crystal	space group	system	theory	HSE06 adsorption energy of H [eV]
tetragonal triniobium germanide (Nb3Ge)	I-4	(102) surface plane	an ML model of the study of adsorption in HSE06 (starting from r²SCAN's structures)	-1.2